# Estimates from a network trained on simulations for real and hypothetical materials (not calculations)

Hf2Ni2AlBi [I-42d], Al vacancy
functional: ML-r2SCAN with HSE06 band edges
remark: further charges may be stable
transition level ε(0/+1) measured from the VBM: 0.35 eV

In3AsO7 [C2221]
functional: ML-r2SCANh
remark: without LO-TO splitting
ω$_{max}$(Γ): 842 1/cm

Co-P-Mo metallic glass (25 at.% P and 12 at.% Mo, balance Co)
functional: ML-DFT-r2SCAN
remark: a learned potential made the glass
formation energy relative to the pure elements: -0.16 eV/atom

CaZnTh$_2$N$_4$ [Cmcm, no. 63]
functional: ML-DFT-r2SCAN
elastic shear modulus: 55 GPa

BaNd$_2$CoS$_5$ [I4/mcm, no. 140]
functional: an ML model of an optimally tuned hybrid with spin-orbit coupling
remark: 4f levels left out
estimated bandgap: 2.25 eV

CaPd$_2$In$_7$ [I4/mmm, no. 139], (312)-oriented surface
functional: ML-DFT-r2SCAN
surface energy σ: 0.78 J m-2

Pd, dilute Ni solute
functional: ML-DFT-r2SCAN
impurity solution energy relative to its pure element: 0.03 eV

gamma-SrRh$_2$As$_2$
functional: ML-DFT-r2SCAN
electron-phonon resistivity at 300 K: 53 μΩ cm

HfPd$_3$ in contact with GaN (000$\bar{1}$)
functional: ML-r2SCAN with HSE06 band edges
remark: this method failed a lab check
Schottky barrier height for electrons: 1.12 eV

Mg3Zr4(PO4)6 [P-1]
functional: ML-r2SCAN+U
hole effective mass m$_h$*: 13.8 m_0

Rh$_2$O$_3$ [P$\bar{3}$m1, no. 164], (0001)-oriented surface
functional: ML-DFT-r2SCAN
VBM depth below vacuum: 6.32 eV

P-3m1 Pr2O2S(0001) on Fm-3m Mg2Sn(110), fit 2
functional: ML-r2SCAN+rVV10
remark: this method failed a lab check
work of separation: 0.76 J m-2